Surrogate-model predictions

Cd on the Zr site paired with a Zr vacancy with charge -6 in monoclinic ZrO2 was studied in surrogate r2SCAN, where its kinetic barrier to long-range diffusion equals 2.3 eV.

Within surrogate HSE06, Co migration by the interstitial mechanism in GeO2 (P3121) (α-quartz, charge +3) is found to have an activation energy for migration of 0.41 eV.